Source of all values: a machine-learned model estimating the named method's output, not calculations or measurements. Some random noise has been added.

Entry for the Ga-on-B substitution next to the Hf-on-B substitution in cubic BN: surrogate HSE06 neutral-state binding energy = 0.3 eV.
The surrogate HSE06 number for the neutral-state binding energy of substitutional S on the N site with Al at a site normally held by Si as its nearest neighbour in β-Si3N4 is 5.56 eV.
The surrogate r2SCAN result for the work of separation (relaxed separated slabs minus the joined interface, per unit area, with the impurity on its preferred side) of TiN(001)/caesium chloride-type RuSi(110) with 5.6e14 Cl atoms per square centimetre between film and substrate (remark: not checked against measurements) is 0.41 J/m².
The value we adopt for the surrogate HSE06 defect binding energy (pair and separate parts all uncharged, positive means bound) of substitutional Re on the Ge site and substitutional Pt on the Ge site side by side in SiGe, ordered as zinc blende (the real alloy is random) is 0.4 eV.
Entry for the In(101)/4H-type SiC(11-20) boundary decorated with 0.58 ML of Cl (remark: this method failed its lab check): surrogate r2SCAN+rVV10 separation energy per unit area (after relaxation, impurity kept on the side that minimizes the energy) = about 1.4 J/m².
Using surrogate HSE06, we find that the neutral binding energy (referenced to the two isolated neutral defects, positive if pairing is favoured) for Si (Fd-3m) containing Ru on a host lattice site and one B atom in place of a host Si atom as nearest neighbours is 0.0 eV.
For a system consisting of substitutional In on the Si site at the Ta (bcc)/Si(110) interface (remark: an idealized interface), the surrogate r2SCAN best-site segregation energy is -1.7 eV.
The surrogate HSE06 value of the pairwise binding energy for O on the As sublattice paired with the Au-on-Ga substitution at nearest-neighbour distance in zinc-blende GaAs (remark: all defects neutral) is about 2.08 eV.
The surrogate r2SCAN functional places the minimum segregation energy (interface minus semiconductor interior, at the most favourable site) for Cr3Ge on Ge(111) with W at an interstitial site at the interface (remark: an idealized interface) at about -3.7 eV.
